In place of calculations or measurements, all entries below give a machine-learned model's estimate of what the named method would yield. Some random noise has been added.

When rutile TiO2 containing Li on the Ti sublattice and As substituting for O as nearest neighbours is treated with estimated HSE06, the neutral-pair binding energy (positive when the pair is more stable than its separate neutral parts) is 5.0 eV.
Our estimated HSE06 estimate of the neutral binding energy (referenced to the two isolated neutral defects, positive if pairing is favoured) for a complex of interstitial Nb and Ti at an interstitial site at nearest-neighbour separation in zinc-blende GaAs is 1.4 eV.
We consider substitutional Pd on the Mo site in the first coordination shell of a single Al interstitial in MoS2 (P63/mmc), for which the estimated HSE06 pair binding energy (neutral charge states, negative if unbound) is about 2.4 eV.
The estimated HSE06 defect binding energy (pair and separate parts all uncharged, positive means bound) for the 1NN complex of an extra Cl atom between lattice sites with O occupying one C site in C is about 7.9 eV.
Checked the estimated HSE06 defect-pair binding energy (all species neutral, positive for attraction) for C on the O sublattice and Pd occupying one Zn site in adjacent positions in the wurtzite ZnO lattice and got 3.5 eV.
What does estimated HSE06 give for the pair dissociation energy (energy needed to split the neutral pair into isolated neutral defects) of the C_i defect paired with Bi occupying one Cd site at nearest-neighbour distance in CdTe (F-43m)? about 1.5 eV.
